Estimates for ideal, clean interfaces

Calculations on I4/mmm WSi2(101) on R-3m NaYS2(0001) with surrogate r2SCAN+rVV10 (remark: this method failed a lab check: work of separation) yield a W_sep of 0.44 J/m2. With surrogate r2SCAN+rVV10, we obtain for I4/m Zr5Te4(110) on P4/nmm Bi2OS2(001) (remark: this method failed a lab check: work of separation) a W_sep of 0.66 J/m2. Calculations on Zr3AlN (010) [Cmcm] on a BeF2 (10-11) [P3121] substrate with surrogate r2SCAN+rVV10 (remark: this method failed a lab check: work of separation) yield a W_sep of 1.29 J/m2. With surrogate r2SCAN+rVV10, we obtain for SrZn2P2 (0001) [P-3m1] on a BeSe (110) [F-43m] substrate a W_sep of 0.47 J/m2. With surrogate r2SCAN+rVV10, we obtain for P63/mmc Tm(0001) on Fm-3m Ir(111) a W_sep of 5.08 J/m2. Calculations on Ti5Si3 (0001) [P63/mcm] on a RuAl (111) [Pm-3m] substrate with surrogate r2SCAN+rVV10 yield a W_sep of 6.16 J/m2. Calculations on P6/mmm AlB2(10-11) on P6/mmm SrAg5(10-10) with surrogate r2SCAN+rVV10 yield a W_sep of 1.68 J/m2. Calculations on Nb3Sn (100) [Pm-3n] on a ZnGeN2 (010) [Pna21] substrate with surrogate r2SCAN+rVV10 (remark: this method failed a lab check: work of separation) yield a W_sep of 3.09 J/m2. Calculations on ZrTe (10-10) [P-6m2] on a CeO2 (110) [Fm-3m] substrate with surrogate r2SCAN+rVV10 (remark: this method failed a lab check: work of separation) yield a W_sep of 0.45 J/m2. With surrogate r2SCAN+rVV10, we obtain for Ta2Ni (110) [I4/mcm] on an AgAlS2 (110) [I-42d] substrate (remark: this method failed a lab check: work of separation) a W_sep of 2.89 J/m2. With surrogate r2SCAN+rVV10, we obtain for TmIn3 (100) [Pm-3m] on a ZrAl3 (001) [I4/mmm] substrate a W_sep of 2.18 J/m2. With surrogate r2SCAN+rVV10, we obtain for TaN (10-10) [P-6m2] on a TiAl (110) [P4/mmm] substrate a W_sep of 3.23 J/m2. With surrogate r2SCAN+rVV10, we obtain for Pm-3n Nb3Te(111) on P63/mmc SrAgP(0001) (remark: this method failed a lab check: work of separation) a W_sep of 2.51 J/m2. Calculations on Fm-3m Rb2SnCl6(100) on Pca21 ZrO2(100) with surrogate r2SCAN+rVV10 yield a W_sep of 0.33 J/m2. With surrogate r2SCAN+rVV10, we obtain for Fm-3m LaSb(100) on Cmcm TiSi2(010) a W_sep of 1.7 J/m2. Calculations on P63/mcm Hf5Si3(10-10) on Pm-3m KZnF3(110) with surrogate r2SCAN+rVV10 (remark: this method failed a lab check: work of separation) yield a W_sep of 2.2 J/m2.